Properties predicted by machine learning (not calculations)

formula  symmetry  case  method  remark  result
Mg2Cd3Se5  P42/mnm  (101) surface  ML-r2SCAN+rVV10  -  IP 6.12 eV
Ti5Si3/H-terminated diamond(111)  -  -  ML-r2SCAN with HSE06 band edges  this method failed a lab check  electron injection barrier 4.83 eV